Estimates from a network trained on simulations for known or invented materials

ML-r2SCAN+rVV10 run on NaAgBi (P4/nmm) finished: estimated bandgap = 0.00 eV
ML-r2SCAN+rVV10 run on strontium hydride bromide (001) [P4/nmm] covered by vanadium tetrasulfide (11-1) [C2/c] (remark: this method failed a lab check) finished: work of separation = 0.18 J m-2